Surrogate-model predictions

## bulk 2H-MoS2, Ga_Mo substitution beside Cu on the Mo site
ML-estimated HSE06 results
remark: shallow levels aren't counted
thermodynamic -1/-2 level above the valence band: 0.55 eV

## zinc-blende GaAs in F-43m, single Ta atom replacing Ga and F at an interstitial site side by side
ML-predicted HSE06 results
remark: shallow levels aren't counted
position of the 0/-1 level above the VBM: 1.17 eV

## beta-Si3N4, nearest-neighbor pair of Sr substituting for Si and O substituting for N
estimated HSE06 results
remark: shallow levels aren't counted
location of ε(-1/-3) above the valence band edge: 5.37 eV

## α-Al2O3, complex of interstitial Cr and Hf occupying one Al site at nearest-neighbour separation
ML-estimated HSE06 results
remark: shallow levels aren't counted
position of the +2/+1 level above the VBM: 4.27 eV

## monoclinic Ga₂O₃, interstitial vanadium atom complexed with a F-on-O substitution
surrogate HSE06 hybrid DFT results
remark: shallow levels aren't counted
ε(2+/+) − Ev: 3.52 eV

## Hf0.5Zr0.5O2 in hafnia's polar orthorhombic form, with Hf and Zr in alternate (001) planes, Ba on Hf's site next to a vacancy of Hf
ML-HSE06 results
remark: shallow levels aren't counted
0/-1 level relative to the VBM: 1.58 eV

## monoclinic HfO2, Lu on Hf's site next to interstitial Ni
estimated HSE06 results
remark: shallow levels aren't counted
(-1/-2) level measured from the valence band maximum: 5.51 eV

## bixbyite In2O3, complex of the As_In substitutional defect and Fe at an interstitial site at nearest-neighbour separation
ML-HSE06 results
remark: shallow levels aren't counted
+1/0 thermodynamic level (from VBM): 2.58 eV

## bulk hexagonal BN, nearest-neighbor pair of S substituting for N and P on the N site
estimated HSE06 results
remark: shallow levels aren't counted
+1/-1 charge-state transition energy above the VBM: 4.31 eV

## tetragonal rutile SnO2, Ca atom occupying a Sn site next to Nb substituting for Sn
estimated HSE06 results
remark: shallow levels aren't counted
transition level above valence band (+1/0): 0.46 eV

## wurtzite ZnO, single Zn vacancy next to Ca at a site normally held by Zn
surrogate HSE06 results
remark: shallow levels aren't counted
thermodynamic charge transition level (+1/0) from the valence band: 0.49 eV

## w-AlN, C_N-Cl_N pair
ML-HSE06 results
remark: shallow levels aren't counted
+2/+1 ionization level above the VBM: 0.68 eV